# Predictions of a model fitted to DFT for known or invented materials (not calculations)

1. monoclinic K₃Na₆Mo₂WN₉ (space group Cc, monoclinic): ML-r2SCAN ΔHf -0.59 eV atom⁻¹
2. trigonal NbTePo (space group P3m1, trigonal): ML-r2SCAN+rVV10 ΔHf -0.32 eV atom⁻¹
3. C5H4MnN2O5 (space group P-1): ML-r2SCAN+rVV10 ΔHf -0.73 eV atom⁻¹
4. tetragonal LaAg₃AuCd (space group P4/nmm, tetragonal): ML-r2SCAN ΔHf -0.30 eV atom⁻¹
5. Rb3SrSb2Br11 (space group Aem2): ML-HSEsol ΔHf -1.40 eV atom⁻¹
6. LuRuGe (space group Pnma): ML-r2SCAN ΔHf -0.77 eV atom⁻¹
7. monoclinic CdSb₂Se₆ (space group P2₁/m, monoclinic): ML-r2SCAN+rVV10 ΔHf -0.26 eV atom⁻¹
8. Sc2SbTe (space group P4/mmm): ML-r2SCAN+rVV10 ΔHf -1.24 eV atom⁻¹
9. trigonal LaSc₂O₂N (space group P-3m1, trigonal): ML-r2SCAN ΔHf -2.81 eV atom⁻¹
10. orthorhombic Ca₃Ag₄Bi (space group Pmma, orthorhombic): ML-r2SCAN ΔHf -0.40 eV atom⁻¹
11. orthorhombic Ba₃MgO₄ (space group Cmcm, orthorhombic): ML-r2SCAN ΔHf -2.75 eV atom⁻¹
12. hexagonal Ta₄Ti₅Ge₁₆PdO₅₄ (space group P6₃/m, hexagonal): ML-r2SCANh ΔHf -2.24 eV atom⁻¹
13. trigonal SrZn₄Si₄NiPt (space group P3m1, trigonal): ML-r2SCAN ΔHf -0.35 eV atom⁻¹
14. monoclinic In₃GaGe₄Mo₄Pd₄ (space group Pm, monoclinic): ML-r2SCAN ΔHf -0.20 eV atom⁻¹
15. Mg16Se12SO3 (space group Pca21): ML-r2SCAN ΔHf -1.72 eV atom⁻¹
16. orthorhombic ZrCo₄NiIr₄Pt₁₀ (space group Pmmn, orthorhombic): ML-r2SCAN ΔHf -0.23 eV atom⁻¹